Properties predicted by machine learning for possibly hypothetical materials

With ML-r²SCAN with HSE06 band edges, we obtain for MgY on O-terminated diamond(001) (remark: this method failed a lab check) a Φ_Bn of 4.08 eV.
With ML-r²SCAN with HSE06 band edges, we obtain for the Sc3RuC4/3C-SiC(001) metal-semiconductor junction (remark: this method failed a lab check) a Φ_Bn of 0.22 eV.
Calculations on the Y5Ge3/SiGe(001) metal-semiconductor junction with ML-r²SCAN with HSE06 band edges (remark: this method failed a lab check) yield a Φ_Bn of 0.33 eV.
Calculations on the VCoSi/diamond(111) metal-semiconductor junction with ML-r²SCAN with HSE06 band edges (remark: this method failed a lab check) yield a Φ_Bn of 4.05 eV.
With ML-r²SCAN with HSE06 band edges, we obtain for the PtTe2/CdZnTe2(001) metal-semiconductor junction (remark: this method failed a lab check) a Φ_Bn of 1.08 eV.
With ML-r²SCAN with HSE06 band edges, we obtain for the Pd2B/ZnTe(110) metal-semiconductor junction (remark: this method failed a lab check) a Φ_Bn of 1.13 eV.
With ML-r²SCAN with HSE06 band edges, we obtain for the NbRh/4H-SiC(0001) metal-semiconductor junction (remark: this method failed a lab check) a Φ_Bn of 1.15 eV.
Calculations on the TiH2/SiGe(001) metal-semiconductor junction with ML-r²SCAN with HSE06 band edges (remark: this method failed a lab check) yield a Φ_Bn of 0.55 eV.